ML estimates for real and hypothetical materials (not first-principles results):

* vanadium(110)/B-type pentoxide-structured tantalum pentoxide (110): ML-r2SCAN+rVV10 with HSE06 band edges Schottky barrier to the conduction band 0.59 eV